Compound  Space group  Method  E_coh [eV atom⁻¹]
Sc4Ti2O  I4/mmm  ML-r2SCAN  4.9
Ba2AgZn3  I-4m2  ML-r2SCAN  2.0